the junction between KTa₀.₅Nb₀.₅O₃ and NaSbO₃ on LaGaO₃(001) was studied in an ML model of a dielectric-dependent hybrid with spin–orbit coupling (remark: this method failed a lab check), where its barrier height for holes going from KTa₀.₅Nb₀.₅O₃ to NaSbO₃ equals 0.69 eV.
the junction between β-(Al₀.₇₅In₀.₂₅)₂O₃ and β-(Al₀.₆₂₅Ga₀.₃₇₅)₂O₃ on β-Ga₂O₃(2̄01) was studied in an ML model of a dielectric-dependent hybrid with spin–orbit coupling (remark: this method failed a lab check), where its barrier height for holes going from β-Al₁.₅In₀.₅O₃ to β-Al₁.₂₅Ga₀.₇₅O₃ equals 0.23 eV.
the junction between β-(Al₀.₁₂₅Ga₀.₈₇₅)₂O₃ and β-Al₁.₂₅In₀.₂₅Ga₀.₅O₃ on β-In₀.₂₅Ga₁.₇₅O₃(001) was studied in an ML model of a dielectric-dependent hybrid with spin–orbit coupling (remark: this method failed a lab check), where its barrier height for holes going from β-Al₀.₂₅Ga₁.₇₅O₃ to β-Al₁.₂₅In₀.₂₅Ga₀.₅O₃ equals 0.25 eV.
Within an ML model of a dielectric-dependent hybrid with spin–orbit coupling, the junction between PbTiO₃ and KTa₀.₂₅Nb₀.₇₅O₃ on K₀.₅Ag₀.₅Ta₀.₇₅Sb₀.₂₅O₃(001) (remark: this method failed a lab check) is found to have a barrier height for holes going from PbTiO₃ to KTa₀.₂₅Nb₀.₇₅O₃ of 1.05 eV.
Within an ML model of a dielectric-dependent hybrid with spin–orbit coupling, the junction between Ba₀.₅Pb₀.₅TiO₃ and LaGa₀.₇₅In₀.₂₅O₃ on GdScO₃(001) (remark: this method failed a lab check) is found to have a barrier height for holes going from Ba₀.₅Pb₀.₅TiO₃ to LaGa₀.₇₅In₀.₂₅O₃ of 0.95 eV.
β-AlGaO3/β-Al0.25In0.5Ga1.25O3 on β-Al0.25Ga1.75O3(010) was studied in an ML model of a dielectric-dependent hybrid with spin–orbit coupling (remark: this method failed a lab check), where its barrier height for holes going from β-AlGaO₃ to β-Al₀.₂₅In₀.₅Ga₁.₂₅O₃ equals -0.18 eV.
the junction between β-(Al₀.₇₅Ga₀.₂₅)₂O₃ and β-AlGaO₃ on β-Al₁.₅In₀.₅O₃(2̄01) was studied in an ML model of a dielectric-dependent hybrid with spin–orbit coupling (remark: this method failed a lab check), where its barrier height for holes going from β-Al₁.₅Ga₀.₅O₃ to β-AlGaO₃ equals -0.19 eV.
Within an ML model of a dielectric-dependent hybrid with spin–orbit coupling, the junction between La₀.₅Y₀.₅Al₀.₅Sc₀.₅O₃ and YAl₀.₅Lu₀.₅O₃ on SrTiO₃(001) (remark: this method failed a lab check) is found to have a barrier height for holes going from La₀.₅Y₀.₅Al₀.₅Sc₀.₅O₃ to YAl₀.₅Lu₀.₅O₃ of -0.23 eV.
Within an ML model of a dielectric-dependent hybrid with spin–orbit coupling, the junction between Ba₀.₅Sr₀.₅ZrO₃ and PbSn₀.₇₅Ti₀.₂₅O₃ on La₀.₅Y₀.₅ScO₃(001) (remark: this method failed a lab check) is found to have a barrier height for holes going from Ba₀.₅Sr₀.₅ZrO₃ to PbSn₀.₇₅Ti₀.₂₅O₃ of -1.04 eV.
Within an ML model of a dielectric-dependent hybrid with spin–orbit coupling, the junction between YScO₃ and SrTiO₃ on YScO₃(001) (remark: this method failed a lab check) is found to have a barrier height for holes going from YScO₃ to SrTiO₃ of -0.30 eV.
Y0.5Bi0.5GaO3/CaSnO3 on PrScO3(001) was studied in an ML model of a dielectric-dependent hybrid with spin–orbit coupling (remark: this method failed a lab check), where its barrier height for holes going from Y₀.₅Bi₀.₅GaO₃ to CaSnO₃ equals 1.58 eV.
the junction between KTa₀.₅Sb₀.₅O₃ and YGaO₃ on SrTiO₃(001) was studied in an ML model of a dielectric-dependent hybrid with spin–orbit coupling (remark: this method failed a lab check), where its barrier height for holes going from KTa₀.₅Sb₀.₅O₃ to YGaO₃ equals -0.41 eV.
Within an ML model of a dielectric-dependent hybrid with spin–orbit coupling, the junction between BaHf₀.₅Ti₀.₅O₃ and Ba₀.₅Sr₀.₅Zr₀.₇₅Sn₀.₂₅O₃ on Ba₀.₅Pb₀.₅Hf₀.₅Ti₀.₅O₃(001) (remark: this method failed a lab check) is found to have a barrier height for holes going from BaHf₀.₅Ti₀.₅O₃ to Ba₀.₅Sr₀.₅Zr₀.₇₅Sn₀.₂₅O₃ of 0.47 eV.
Within an ML model of a dielectric-dependent hybrid with spin–orbit coupling, CaHfO3/NaTa0.5Sb0.5O3 on KTa0.5Nb0.5O3(001) (remark: this method failed a lab check) is found to have a barrier height for holes going from CaHfO₃ to NaTa₀.₅Sb₀.₅O₃ of 0.08 eV.
Within an ML model of a dielectric-dependent hybrid with spin–orbit coupling, the junction between CaZrO₃ and CaZr₀.₇₅Sn₀.₂₅O₃ on LaAl₀.₅Y₀.₅O₃(001) (remark: this method failed a lab check) is found to have a barrier height for holes going from CaZrO₃ to CaZr₀.₇₅Sn₀.₂₅O₃ of 0.11 eV.
Within an ML model of a dielectric-dependent hybrid with spin–orbit coupling, the junction between β-AlGaO₃ and β-Al₁.₅In₀.₂₅Ga₀.₂₅O₃ on β-Al₀.₅Ga₁.₅O₃(010) (remark: this method failed a lab check) is found to have a barrier height for holes going from β-AlGaO₃ to β-Al₁.₅In₀.₂₅Ga₀.₂₅O₃ of 0.19 eV.